Estimates for ideal, clean interfaces

Fm-3m AgCl(100) on Im-3 IrAs3(100) by estimated r2SCAN+rVV10 → work of separation 0.73 J/m²
LuPd (111) on top of AuSn (101̄1) by estimated r2SCAN+rVV10 → work of separation 2.79 J/m²
Ba₂OTe (001) on top of Sb₂Te₂Se (0001) by estimated r2SCAN+rVV10 → work of separation 0.34 J/m²
Th₂N₂Te (102) on top of KZnF₃ (100) by estimated r2SCAN+rVV10 → work of separation 1.46 J/m²